According to ML-r²SCAN, tetragonal HfAl₄Mn₅ (P4/mmm) has a G of 65 GPa.